Machine-learning estimates, not calculations

{"compound": "hexagonal Ti₂GaC(0001)/tetragonal MgF₂(101) interface", "method": "estimated r²SCAN+rVV10", "remark": "this method failed a lab check: work of separation", "work of separation per unit area [J m-2]": 1.5}
{"compound": "orthorhombic SrSn(001)/hexagonal Nb₂AlC(0001) interface", "method": "estimated r²SCAN+rVV10", "work of separation per unit area [J m-2]": 2.16}
{"compound": "C15 MgCu₂(110)/cubic CsBr(110) interface", "method": "estimated r²SCAN+rVV10", "remark": "this method failed a lab check: work of separation", "work of separation per unit area [J m-2]": 0.51}
{"compound": "fluorite-type NiSi₂(110)/orthorhombic Ni₃B(001) interface", "method": "estimated r²SCAN+rVV10", "work of separation per unit area [J m-2]": 3.88}
{"compound": "Fm-3m Ba2MgWO6(111) on R-3 CaPtF6(01-12)", "method": "estimated r²SCAN+rVV10", "work of separation per unit area [J m-2]": 0.85}
{"compound": "hexagonal Co(0001)/CsCl-type TbZn(110) interface", "method": "estimated r²SCAN+rVV10", "work of separation per unit area [J m-2]": 3.38}
{"compound": "hexagonal WN(10-10)/chalcopyrite ZnSnSb₂(100) interface", "method": "estimated r²SCAN+rVV10", "remark": "this method failed a lab check: work of separation", "work of separation per unit area [J m-2]": 0.44}
{"compound": "Zn(0001) on PbWO4(101) (scheelite structure)", "method": "estimated r²SCAN+rVV10", "remark": "this method failed a lab check: a work of adhesion's change between two substrates", "interface separation energy [J m-2]": 0.45}